Approximate values from a learned model for known or invented materials (not calculations)

With ML-r2SCAN+rVV10, we obtain for ZrAlON glass (35.3 at.% Zr, 1.5 at.% Al, 44.3 at.% O and 19 at.% N) (remark: a learned potential made the glass) a modulus of elasticity in tension of 149 GPa. Calculations on amorphous Si61Al25Ca14 oxide with ML-r2SCAN+rVV10 (remark: a learned potential made the glass) yield a modulus of elasticity in tension of 75 GPa. Calculations on amorphous Fe80Ba13Mo7 oxide with ML-r2SCAN+rVV10 (remark: a learned potential made the glass) yield a modulus of elasticity in tension of 77 GPa. Calculations on phosphorus silicon calcium oxide glass (Si/(P+Si+Ca) = 0.35, Ca/(P+Si+Ca) = 0.23) with ML-r2SCAN+rVV10 (remark: a learned potential made the glass) yield a modulus of elasticity in tension of 55 GPa. Calculations on amorphous Ta77Zr23 oxide with ML-r2SCAN+rVV10 (remark: a learned potential made the glass) yield a modulus of elasticity in tension of 99 GPa. With ML-r2SCAN+rVV10, we obtain for amorphous Hf75Pb25 oxide (remark: a learned potential made the glass) a modulus of elasticity in tension of 98 GPa. Calculations on aluminum barium silicon oxide glass (Ba/(Al+Ba+Si) = 0.33, Si/(Al+Ba+Si) = 0.3) with ML-r2SCAN+rVV10 (remark: a learned potential made the glass) yield a modulus of elasticity in tension of 62 GPa. Calculations on Fe-P-B glass (34 at.% P and 11 at.% B, balance Fe) with ML-r2SCAN (remark: a learned potential made the glass; the modulus is about 15% above a fully relaxed glass's) yield a modulus of elasticity in tension of 157 GPa. With ML-r2SCAN+rVV10, we obtain for HfZrON glass (29 at.% Hf, 8.2 at.% Zr, 39.6 at.% O and 23.2 at.% N) (remark: a learned potential made the glass) a modulus of elasticity in tension of 161 GPa. Calculations on Si-N-H-O glass (16 at.% N, 12 at.% H and 9 at.% O, balance Si, mass density 2.172 g cm⁻³) with ML-r2SCAN+rVV10 (remark: a learned potential made the glass) yield a modulus of elasticity in tension of 95 GPa. Calculations on amorphous In41Te26Se33 with ML-r2SCAN+rVV10 (remark: a learned potential made the glass) yield a modulus of elasticity in tension of 31.0 GPa. With ML-r2SCAN+rVV10, we obtain for Te-Ge-Sb glass (9 at.% Ge and 6 at.% Sb, balance Te) (remark: a learned potential made the glass) a modulus of elasticity in tension of 19.6 GPa. With ML-r2SCAN+rVV10, we obtain for amorphous N43Zr57 at 2.924 g/cm³ (remark: a learned potential made the glass) a modulus of elasticity in tension of 221 GPa. Calculations on amorphous In36Zn35Al29 oxide with ML-r2SCAN+rVV10 (remark: a learned potential made the glass) yield a modulus of elasticity in tension of 108 GPa. With ML-r2SCAN+rVV10, we obtain for amorphous Mo58P42 oxynitride with 14% N (remark: a learned potential made the glass) a modulus of elasticity in tension of 66 GPa. Calculations on boron lithium calcium oxide glass (Li/(B+Li+Ca) = 0.15, Ca/(B+Li+Ca) = 0.13) with ML-r2SCAN+rVV10 (remark: a learned potential made the glass) yield a modulus of elasticity in tension of 55 GPa. With ML-r2SCAN+rVV10, we obtain for ZrON glass (36.3 at.% Zr, 45.9 at.% O and 17.8 at.% N) (remark: a learned potential made the glass) a modulus of elasticity in tension of 149 GPa. With ML-r2SCAN, we obtain for amorphous Fe66Co20B11Ge3 (remark: a learned potential made the glass; the modulus is about 15% above a fully relaxed glass's) a modulus of elasticity in tension of 156 GPa. Calculations on silicon aluminum germanium boron oxide glass (Al/(Si+Al+Ge+B) = 0.25, Ge/(Si+Al+Ge+B) = 0.25, B/(Si+Al+Ge+B) = 0.18) with ML-r2SCAN+rVV10 (remark: a learned potential made the glass) yield a modulus of elasticity in tension of 59 GPa. With ML-r2SCAN+rVV10, we obtain for Si-Hf-Ge-O glass (cation ratio Si:Hf:Ge = 44:37:19) (remark: a learned potential made the glass) a modulus of elasticity in tension of 78 GPa. With ML-r2SCAN+rVV10, we obtain for silicon aluminum boron oxide glass (Al/(Si+Al+B) = 0.13, B/(Si+Al+B) = 0.12) (remark: a learned potential made the glass) a modulus of elasticity in tension of 64 GPa. With ML-r2SCAN+rVV10, we obtain for Si-Se glass (48 at.% Se, balance Si) (remark: a learned potential made the glass) a modulus of elasticity in tension of 32.4 GPa. Calculations on Fe-Co-B glass (40 at.% Co and 13 at.% B, balance Fe) with ML-r2SCAN (remark: a learned potential made the glass; the modulus is about 15% above a fully relaxed glass's) yield a modulus of elasticity in tension of 165 GPa. Calculations on SiC0.353N0.118 glass (mass density 2.342 g cm⁻³) with ML-r2SCAN+rVV10 (remark: a learned potential made the glass) yield a modulus of elasticity in tension of 143 GPa.